Output of a DFT surrogate for real and hypothetical materials.

Co₈PtRh₂ [C2/m]
functional: ML-r2SCAN
compression modulus: 218 GPa

Bi₇Sb₃Te₆ [F222]
functional: ML-HSE06
estimated bandgap: 0.08 eV

amorphous Si56B40Ge4 oxide
functional: ML-r2SCAN+rVV10
remark: a learned potential made the glass
formation energy per atom: -2.77 eV per atom

ZnV₂O₆(10-1) on a SnS₂(0001) substrate
functional: ML-r2SCAN+rVV10
remark: this method failed a lab check
interfacial work of separation: 0.23 J m-2